Surrogate-model predictions (not first-principles results).

Task: estimate the ML-r²SCAN+rVV10 with HSE06 band edges result for the interface between Sn(100) and LiF(110).
Answer: electron barrier 6.11 eV

Q: What does ML-DFT-r2SCAN give for CaLaSnZn in F-43m?
A: The plasma frequency is 3.86 eV.